Learned estimates of DFT results for possibly hypothetical materials (not calculations).

Compound & Space group & Method & Result \\
\hline
VSe2S & Cmcm & ML-r2SCAN+rVV10 & plasma frequency ω$_{p}$ 3.82 eV \\
Pd$_{14}$CuTe & Amm2, No. 38 & ML-r²SCAN & plasma frequency ω$_{p}$ 3.06 eV \\
La$_{2}$AgSn$_{2}$ & C2/m, No. 12 & ML-r²SCAN & plasma frequency ω$_{p}$ 1.65 eV \\
FeRhZn$_{4}$ & C2/m, No. 12 & ML-r²SCAN & plasma frequency ω$_{p}$ 4.05 eV \\
CsY$_{3}$Zr$_{5}$N$_{9}$ & P3m1, No. 156 & ML-r²SCAN & ħω_p (r²SCAN) 3.28 eV \\
MnNi$_{3}$Ge$_{2}$ & P6$_{3}$/mmc, No. 194 & ML-r²SCAN & plasma frequency ω$_{p}$ 4.19 eV \\
YAu$_{2}$Zn$_{3}$ & I4/mmm, No. 139 & ML-r²SCAN & plasma frequency ω$_{p}$ 5.40 eV \\
La$_{4}$YAs$_{4}$ & C2/m, No. 12 & ML-r²SCAN & plasma frequency ω$_{p}$ 2.27 eV \\